Output of a DFT surrogate for known or invented materials (not first-principles results):

At the ML-HSE06 + spin-orbit coupling level, the interface of Ga0.375Al0.625Sb with Ga0.125In0.875As (substrate: InP(001)) (remark: this method failed a lab check) shows a hole barrier from Al0.625Ga0.375Sb into In0.875Ga0.125As of 0.5 eV.